# Properties predicted by machine learning for possibly hypothetical materials

Formula  Space group  Functional  CBM effective mass [m_e]
Ra5Ti2As6  R-3m  ML-r2SCAN+rVV10  1.53
Sr3Zn9Sn4O16  C2/c  ML-r2SCAN  0.96
SrRbTi2O8  I-4  ML-r2SCAN  10.6
InErO3  P1  ML-r2SCAN  0.38
AgBiGeS4  P2_1/c  ML-r2SCAN+rVV10  0.53
Rb4LuSbCl12  P4/mmm  ML-r2SCAN+rVV10  1.02
Rb4KI5  I4  ML-r2SCAN+rVV10  0.35
K3YPu2Se6  P2/c  ML-r2SCAN+rVV10  17.7
Ba6Ti3Ge2S18  P2  ML-r2SCAN+rVV10  1.89
RbSrHgBiO5  P-1  ML-r2SCAN+rVV10, without spin-orbit coupling, over all directions  0.59
LiYTe2  R-3m  ML-r2SCAN+rVV10  0.43
Ni(BrO4)2·6H2O  P-3  ML-r2SCAN+rVV10  0.78
La3Mg2Sb3O14  R-3m  ML-r2SCAN  0.44
In4Sb2S9  P-3c1  ML-r2SCAN  0.53
C8H7EuO9S  P-1  ML-r2SCAN+rVV10  23.8
Rb6TeSe2O3  I4_122  ML-r2SCAN+rVV10  0.91
Ca3LaAs2N  Immm  ML-r2SCAN  0.31
In2ZrBr4F2  C2/m  ML-r2SCAN+rVV10  1.23
Rb5GeP3  Pnma  ML-r2SCAN+rVV10  1.53
Na3K3MnO8  C2/m  ML-r2SCAN  7.8
In3Fe3Mo2SO18  I-4m2  ML-r2SCAN+U  7.5
RbLi2(BrO3)3  P21/c  ML-r2SCAN  5.1
Li4MgP2  P2_12_12  ML-r2SCAN  0.45
Ca2SnO4 (dicalcium stannate)  P-62m  ML-r2SCAN  0.42
K2Sb2O5(Ca2O4)2·2H2O  P2_1/c  ML-r2SCAN+U+rVV10  0.60
KLiThMgBr8  R3m  ML-r2SCAN+rVV10  17.4
Si10H13ClN4O3  P-1  ML-r2SCAN+rVV10  3.4
GaOBr (gallium oxide bromide)  Pca2_1  ML-r2SCAN  0.36
Hg2NbVO6  P1  ML-r2SCAN  1.12
Co5Ni2Sb3F25  C2/c  ML-r2SCAN+U  17.4
BaNa2AlBSeS4  I-4  ML-r2SCAN  0.75
C6H4BO2Br  C2/c  ML-r2SCAN+rVV10  3.4